Values estimated by a neural network for possibly hypothetical materials

| formula | space group | system | method | remark | result |
|---|---|---|---|---|---|
| tetragonal HfO2(001)/Nd2O2Te(101) heterostructure | - | - | ML-r2SCAN+rVV10 with HSE06 band edges | 4f levels left out | valence band step from Nd2O2Te to HfO2 -4.90 eV |
| Ca4Y2Ag3Au6 | Cmmm | - | ML-r2SCAN | - | estimated bandgap 0.00 eV |
| YSr2AlO7 | P4122 | - | ML-r2SCAN+U | - | bulk modulus B 124 GPa |
| 4H-SiC(0001) covered by LaPd5 | - | - | ML-r2SCAN | - | specific interface energy γi 0.74 J/m^2 |
| melt-quenched amorphous Zn-Zr-La-Hf-O-N (cation ratio Zn:Zr:La:Hf = 60:19:17:4, N/(N+O) = 0.39) | - | - | ML-r2SCAN+rVV10 | a learned potential made the glass | E-modulus 99 GPa |
| bilayer AgInP2Se6 | - | - | ML-r2SCAN+rVV10 | this method failed a lab check | work of separation W_sep 0.266 J/m^2 |
| Zr2U3Mo6C11 | Fmm2 | neutral C vacancy, C-rich | ML-PBEsol | - | E_f 1.01 eV |
| KSr2Br5 | I4/mcm | (1 0 1) slab, from the bulk band edges | ML-r2SCAN+rVV10 | - | ionization potential 6.95 eV |